Properties predicted by machine learning for materials that may not exist (not first-principles results):

NiSi2Hg (P2/m) / ML-r²SCAN / mean atomic volume: 17.0 Å3/atom